These calculated values have been blurred a little, so none is exact.

For the GaN–a-Y0.6Hf0.4O1.7 interface (remark: a learned potential made the glass; this method failed a lab check: barrier for electrons), the approximate r2SCAN with hybrid band edges ΔEc (barrier for electrons) is 1.78 eV.
The binding energy ((C_i–N_i) (q = 0) from C_i (q = 0) + N_i (q = 0), > 0 is attractive) for a pair made of the N interstitial and the C interstitial in Si, according to approximate HSE06, is about 3.37 eV.
Method: approximate r2SCAN+rVV10 with HSE06 band edges; property: valence band discontinuity ΔEv (positive if higher in WS2); structure: 1L-PdS2/1L-WS2 (remark: this method failed a lab check: barrier for holes); value: 1.29 eV.
According to approximate HSE06, the transition level ε(-/0) measured from the VBM for N on S's site next to N on S's site in 2H-WS2 (P63/mmc) (remark: N_S–N_S(-1) has its parts in two layers) equals about 0.37 eV.
What does approximate r2SCAN+rVV10 give for the unrelaxed separation energy per unit area of monolayer BiOI contacted by Cu(110)? 0.2 J m-2.
Q: What is the approximate r2SCAN+rVV10 with HSE06 band edges Schottky barrier to the conduction band for a Ti(10-10) [P6_3/mmc] contact on RuSi(100) [P2_13] (remark: this method failed a lab check: a barrier's change between two metals on one substrate)? A: about 0.32 eV.
The table lists the approximate PBE0 binding energy ((N_O–N_O) (q = -2) from N_O (q = -1) + N_O (q = -1), > 0 is attractive) for a pair made of a N substitutional on O and a N substitutional on O in α-quartz SiO2 as about -0.78 eV.
With exchange and correlation described by approximate HSE06, the transition level ε(+/2+) measured from the VBM for a pair made of a Fe substitutional on Ga and a C substitutional on Ga in GaN is 0.33 eV.
The approximate HSE06 data give the interfacial segregation energy relative to bulk In0.5Al0.5As for substitutional Sn on the Al, Ga or In site at the In0.5Al0.5As/In0.5Ga0.5As(001) heterointerface (2D concentration of 1.44×10¹⁴ atoms per cm²) as -0.13 eV.
Approximate r2SCAN predicts the binding energy ((N_C–O_C) (q = +2) from N_C (q = +1) + O_C (q = +1), > 0 is attractive) for a pair made of an O substitutional on C and a N substitutional on C in 4H-SiC to be about -0.34 eV.
The approximate r2SCAN+rVV10 with HSE06 band edges prediction for the valence band discontinuity ΔEv (positive if higher in MoS2) of Bi2Te3 on MoS2 (remark: this method failed a lab check: barrier for holes) is -0.71 eV.
Entry for a pair made of a F substitutional on O and an Al substitutional on La in A-type La2O3 (remark: a level of F_O(0) may be missing): approximate HSE06 binding energy (neutral pair from neutral constituents, > 0 is attractive) = about 0.9 eV.
Entry for Cd incorporated on Al or Ga sites at the Al0.25Ga0.75As/GaAs(001) heterojunction interface (2D concentration of 1.56×10¹⁴ atoms per cm²): approximate r2SCAN dopant energy when replacing gallium in the seventh atomic layer on the GaAs side, referenced to the principal interface site = -0.02 eV.
For the interfacial segregation energy relative to bulk In0.5Al0.5As for Mg in place of Al, Ga or In at the interface of In0.5Al0.5As on In0.5Ga0.5As(001) (1.44×10¹⁴ per cm²), the approximate r2SCAN value is -0.15 eV.
